# ML estimates for materials that may not exist (not calculations)

Formula; Functional; Remark; Result
Sn solute in hcp Co at 600 K; ML-DFT (r2SCAN); -; Gibbs energy of GB segregation -0.6 eV
amorphous 56SiO2–13.7In2O3–25ZnO–5.4Al2O3 (mol%); ML-r2SCAN+rVV10; a learned potential made the glass; density ρ 4.0 g/cc